Estimates, from a fitted model

The room-temperature ML-estimated bandgap of Gd$_{4}$Pd(SeO$_{3}$)$_{4}$ is 3.22 eV.